Properties predicted by machine learning for possibly hypothetical materials (not calculations):

Q: What does ML-r2SCAN with HSE06 band edges give for the Ge (110)–TiAl3 interface (remark: this method failed a lab check)?
A: The Schottky barrier to the conduction band is 0.5 eV.

Q: What does ML-r2SCAN with HSE06 band edges give for the H-terminated diamond (100)–Mg2Au interface (remark: this method failed a lab check)?
A: The Schottky barrier to the conduction band is 4.6 eV.

Q: What does ML-r2SCAN with HSE06 band edges give for Hf3Si2 on SiGe(001) (remark: this method failed a lab check)?
A: The Schottky barrier to the conduction band is 0.5 eV.

Task: estimate the ML-r2SCAN with HSE06 band edges result for the Ge (110)–PtAl2 interface (remark: this method failed a lab check).
Answer: Schottky barrier to the conduction band 0.6 eV

Task: estimate the ML-r2SCAN with HSE06 band edges result for the AlGaN2 (0001)–YCu2 interface (remark: this method failed a lab check).
Answer: Schottky barrier to the conduction band 1.4 eV

Q: What does ML-r2SCAN with HSE06 band edges give for the Si (100)–Co2Si interface, with S segregation (remark: this method failed a lab check)?
A: The Schottky barrier to the conduction band is 0.5 eV.

Task: estimate the ML-r2SCAN with HSE06 band edges result for the AlN (0001)–YNi interface (remark: this method failed a lab check).
Answer: Schottky barrier to the conduction band 2.6 eV

Q: What does ML-r2SCAN with HSE06 band edges give for the BeTe (110)–PdSn4 interface (remark: this method failed a lab check)?
A: The Schottky barrier to the conduction band is 1.8 eV.

Task: estimate the ML-r2SCAN with HSE06 band edges result for the ZnO (0001)–V3Sb interface (remark: this method failed a lab check).
Answer: Schottky barrier to the conduction band -0.8 eV

Q: What does ML-r2SCAN with HSE06 band edges give for Ni2In3 on AlSb(001) (remark: this method failed a lab check)?
A: The Schottky barrier to the conduction band is 1.0 eV.

Task: estimate the ML-r2SCAN with HSE06 band edges result for the 4H-SiC (0001)–Co2P interface (remark: this method failed a lab check).
Answer: Schottky barrier to the conduction band 1.3 eV

Task: estimate the ML-r2SCAN with HSE06 band edges result for the CdTe (110)–ZrGe2 interface (remark: this method failed a lab check).
Answer: Schottky barrier to the conduction band 0.1 eV

Q: What does ML-r2SCAN with HSE06 band edges give for Ag3Sn on GaN(10-10) (remark: this method failed a lab check)?
A: The Schottky barrier to the conduction band is 1.2 eV.

Task: estimate the ML-r2SCAN with HSE06 band edges result for the BP (110)–YSe interface (remark: this method failed a lab check).
Answer: Schottky barrier to the conduction band 1.6 eV

Q: What does ML-r2SCAN with HSE06 band edges give for MoRh3 on AlN(0001) (remark: this method failed a lab check)?
A: The Schottky barrier to the conduction band is 3.3 eV.

Q: What does ML-r2SCAN with HSE06 band edges give for ScNi on 3C-SiC(001) (remark: this method failed a lab check)?
A: The Schottky barrier to the conduction band is 0.4 eV.

Task: estimate the ML-r2SCAN with HSE06 band edges result for the ZnO (000-1)–Mg interface (remark: this method failed a lab check).
Answer: Schottky barrier to the conduction band -0.2 eV

Task: estimate the ML-r2SCAN with HSE06 band edges result for the N-terminated diamond (100)–ZrVSi interface (remark: this method failed a lab check).
Answer: Schottky barrier to the conduction band 3.4 eV

Task: estimate the ML-r2SCAN with HSE06 band edges result for OsB2 on InGaP2(110) (remark: this method failed a lab check).
Answer: Schottky barrier to the conduction band 0.7 eV

Task: estimate the ML-r2SCAN with HSE06 band edges result for Sr5Si3 on InGaP2(001) (remark: this method failed a lab check).
Answer: Schottky barrier to the conduction band 0.7 eV

Q: What does ML-r2SCAN with HSE06 band edges give for the InP (100)–ScNiSi interface (remark: this method failed a lab check)?
A: The Schottky barrier to the conduction band is 0.2 eV.

Task: estimate the ML-r2SCAN with HSE06 band edges result for the diamond (100)–TiPt8 interface (remark: this method failed a lab check).
Answer: Schottky barrier to the conduction band 4.4 eV

Task: estimate the ML-r2SCAN with HSE06 band edges result for the ZnO (000-1)–Nb3Te interface (remark: this method failed a lab check).
Answer: Schottky barrier to the conduction band 0.2 eV

Q: What does ML-r2SCAN with HSE06 band edges give for the ZnO (000-1)–Zr5Ge3 interface (remark: this method failed a lab check)?
A: The Schottky barrier to the conduction band is 0.1 eV.

Task: estimate the ML-r2SCAN with HSE06 band edges result for NbNi3 on AlGaAs2(110) (remark: this method failed a lab check).
Answer: Schottky barrier to the conduction band 0.8 eV

Q: What does ML-r2SCAN with HSE06 band edges give for the Si (111)–Ti2Pd3 interface (remark: this method failed a lab check)?
A: The Schottky barrier to the conduction band is 0.5 eV.

Task: estimate the ML-r2SCAN with HSE06 band edges result for the Ga2AsP (001)–ZrZn2 interface (remark: this method failed a lab check).
Answer: Schottky barrier to the conduction band 0.9 eV

Q: What does ML-r2SCAN with HSE06 band edges give for the AlN (0001)–ScPt3 interface (remark: this method failed a lab check)?
A: The Schottky barrier to the conduction band is 3.2 eV.

Q: What does ML-r2SCAN with HSE06 band edges give for the AlN (10-10)–TiAl3 interface (remark: this method failed a lab check)?
A: The Schottky barrier to the conduction band is 2.4 eV.

Q: What does ML-r2SCAN with HSE06 band edges give for the Ge (100)–ZrB12 interface (remark: this method failed a lab check)?
A: The Schottky barrier to the conduction band is 0.5 eV.

Q: What does ML-r2SCAN with HSE06 band edges give for Nb3Pt on GaSb(001) (remark: this method failed a lab check)?
A: The Schottky barrier to the conduction band is 0.4 eV.

Task: estimate the ML-r2SCAN with HSE06 band edges result for the GaN (10-10)–YB2 interface (remark: this method failed a lab check).
Answer: Schottky barrier to the conduction band 0.9 eV